Ge5P5Ir12Au2 (P-1)
functional: ML-r2SCAN
formation energy with spin-orbit coupling: -0.29 eV/atom